Surrogate-model predictions

Q: What does ML-estimated HSE06 give for substitutional Si on the O site adjacent to the H_i defect in polar orthorhombic HfO2?
A: The binding energy (attraction positive) for Si_O(+2) + H_i(+1) → Si_O–H_i(+3) is 0.62 eV.

Task: estimate the estimated r2SCAN result for vacancy-mediated Ni diffusion in SiC in P63mc (4H, on Si's site, paired with a vacancy of Si, charge 0).
Answer: long-range migration barrier 4.44 eV

Task: estimate the surrogate HSE06 result for a complex of phosphorus replacing a gallium atom and an oxygen interstitial in wurtzite GaN in P63mc (remark: shallow levels aren't counted).
Answer: energy of the +2/0 transition below the conduction band bottom 1.5 eV

Q: What does estimated HSE06 give for K on Ga's site next to Sn on In's site in InGaZnO4 in P2/m (an ordered alloy)?
A: The defect-pair binding energy for K_Ga(0) + Sn_In(+1) → K_Ga–Sn_In(+1) is 0.27 eV.

Q: What does ML-predicted HSE06 give for the C_O-Li_Zn complex in zincite (ZnO)?
A: The binding energy of the complex formed via C_O(+4) + Li_Zn(0) → C_O–Li_Zn(+4) is 3.57 eV.

Task: estimate the ML-estimated HSE06 result for the B_Si-Be_i complex in silicon.
Answer: binding energy (positive if they attract) (B_Si(-1) + Be_i(+2) → B_Si–Be_i(+1)) 1.04 eV

Task: estimate the ML-predicted DFT-HSE06 result for Zn on Ge's site next to interstitial vanadium (V, which isn't a vacancy) in rutile GeO2 in P42/mnm (remark: shallow levels aren't counted).
Answer: (-/0) level relative to the valence band maximum 3.64 eV

Task: estimate the surrogate HSE06 result for As in place of one Mg atom next to Ge replacing a Mg atom in periclase (MgO) (remark: shallow levels aren't counted).
Answer: energy of the +5/+4 transition above the valence band top 1.34 eV